Estimated by a model fitted to DFT

ML-HSE06 predicts that O replacing a C atom paired with substitutional S on the C sublattice in 3C-SiC has an energy released by the reaction O_C(+2) + S_C(+2) → O_C–S_C(+4) of -1.75 eV.

surrogate HSE06 gives the V_Ga-V_Ga complex in β-Ga2O3 a fixed-charge binding energy for v_Ga(+1) + v_Ga(+1) → v_Ga–v_Ga(+2) of 0.78 eV.

ML-HSE06 predicts that a Ca_Si substitution paired with fluorine on the oxygen site in alpha-quartz SiO2 in P3221 has a binding energy (positive if they attract) (Ca_Si(+1) + F_O(+1) → Ca_Si–F_O(+2)) of 1.55 eV.

surrogate HSE06 gives carbon replacing an oxygen atom paired with a Mn_Al substitution in α-Al2O3 a binding energy when E_F lies at the valence band's top of -2.17 eV.

surrogate HSE06 predicts that a complex of Ba occupying one Zn site and an extra Na atom between lattice sites at nearest-neighbour separation in wurtzite ZnO has a binding energy when E_F lies at mid-gap of 0.16 eV.

ML-predicted HSE06 gives a complex of Ga on the Si site and Mg substituting for Si in β-Si3N4 a binding energy (positive if they attract) (between neutral defects) of 0.53 eV.

estimated HSE06 predicts that Cl on the O sublattice next to a single N atom replacing O in zircon (ZrSiO4) (remark: shallow levels aren't counted) has a transition level above valence band (+5/+3) of 0.72 eV.

ML-estimated HSE06 gives Mg on C's site next to interstitial Mn in C in Fd-3m (remark: shallow levels aren't counted) a 0/-1 level, VBM-referenced of 3.64 eV.

estimated HSE06 gives a complex of substitutional Al on the Si site and an empty Ge lattice site at nearest-neighbour separation in zinc-blende SiGe in F-43m (an ordered alloy) a binding energy (positive if they attract) (Al_Si(-1) + v_Ge(0) + h⁺ → Al_Si–v_Ge(0)) of 0.97 eV.

ML-estimated HSE06 predicts that the 1NN complex of an extra N atom between lattice sites with substitutional Li on the Al site in wurtzite AlN in P63mc has a stabilization energy of the pair in Li_Al(-1) + N_i(+1) → Li_Al–N_i(0) of 2.55 eV.

surrogate HSE06 predicts that interstitial tungsten diffusion in InGaAs2 in P-4m2 (ordered zinc-blende, charge 0) has a migration barrier of 1.01 eV.

estimated HSE06 gives the F interstitial next to substitutional La on the Hf site in monoclinic HfO2 in P21/c a binding energy with the Fermi level at mid-gap of 0.43 eV.

ML-HSE06 predicts that the C_O-V_La complex in hexagonal La2O3 has a binding energy (positive if they attract) (C_O(+6) + v_La(-3) → C_O–v_La(+3)) of 4.76 eV.

estimated HSE06 predicts that a Cr_i interstitial paired with a Cu_i interstitial in silicon has a binding energy (Fermi level at the conduction band's bottom) of 0.66 eV.

ML-predicted r2SCAN gives Mo_Ti + V_Ti complex in the -2 charge state in TiO2 (anatase) an energy barrier for diffusion (excluding formation) of 2.64 eV.

ML-predicted r2SCAN predicts that diffusing I interstitials in the +1 charge state in CaF2 (fluorite-type) has a migration barrier of 1.16 eV.

surrogate r2SCAN predicts that interstitial Ti diffusion in ZnSe in F-43m (zinc-blende, charge +4) has a migration energy of 1.54 eV.

ML-estimated HSE06 gives Re substituting for Mg with the B-on-Mg substitution as its nearest neighbour in rock-salt MgO a complex binding energy for total charge +3 of 0.07 eV.

surrogate HSE06 gives a nearest-neighbor pair of an O interstitial and an Y atom occupying a W site in bulk 2H-WS2 (remark: shallow levels aren't counted) a location of ε(0/-1) above the valence band edge of 0.36 eV.

surrogate HSE06 predicts that Mg on Zr's site next to Y on Zr's site in m-ZrO2 has a binding energy (positive if they attract) (Fermi level at the conduction band's bottom) of -0.25 eV.

ML-estimated HSE06 predicts that the La_Zn-V_Zn pair in ZnTe in F-43m has a binding energy (positive if they attract) (La_Zn(+1) + v_Zn(-2) → La_Zn–v_Zn(-1)) of 0.85 eV.

ML-estimated HSE06 predicts that the Cd_Ga-Na_Ga complex in wurtzite GaN has a charge-conserving binding energy for Cd_Ga(-1) + Na_Ga(-1) → Cd_Ga–Na_Ga(-2) of -0.14 eV.

ML-HSE06 predicts that a complex of a Hf atom occupying a Zn site and Na on the Zn site in zinc-blende ZnS has a neutral-state association energy of 3.14 eV.

estimated HSE06 predicts that a nearest-neighbor pair of Cd substituting for Te and Al on the Cd site in zinc-blende CdTe has a E_B (neutral) of 0.35 eV.

ML-HSE06 predicts that Ga occupying one In site with the La-on-Ga substitution as its nearest neighbour in InGaZnO4 in P2/m (an ordered alloy) (remark: shallow levels aren't counted) has an energy of the +2/+1 transition above the valence band top of 0.05 eV.

ML-predicted HSE06 predicts that the Re_Mo-S_i pair in bulk 2H-MoS2 (remark: shallow levels aren't counted) has a charge transition level (+1/0) below the conduction band minimum of 0.61 eV.

surrogate HSE06 gives a complex of Mg in place of one Ga atom and substitutional Na on the Ga sublattice in cubic GaAs a binding energy for all-neutral constituents of 0.33 eV.

estimated HSE06 gives a nearest-neighbor pair of nitrogen on the oxygen site and calcium replacing a germanium atom in α-quartz GeO2 in P3121 a binding energy with the Fermi level at mid-gap of 1.39 eV.

ML-estimated HSE06 gives the H interstitial immediately neighbouring a single Be atom replacing In in bixbyite In2O3 (remark: shallow levels aren't counted) a +1/0 ionization level above the VBM of 0.69 eV.

ML-HSE06 predicts that one Cu atom in an interstitial position directly beside Cu at an interstitial site in antiferrodistortive SrTiO3 has a binding energy (positive if they attract) (Cu_i(+2) + Cu_i(+2) → Cu_i–Cu_i(+4)) of 0.11 eV.

surrogate r2SCAN predicts that interstitially diffusing Hf, q = +1 in GaP in F-43m (zinc-blende) has a kinetic barrier to long-range diffusion of 1.98 eV.

ML-estimated HSE06 gives the K_In-F_i pair in zinc-blende InP in F-43m a pair binding energy at total charge +1 of 0.96 eV.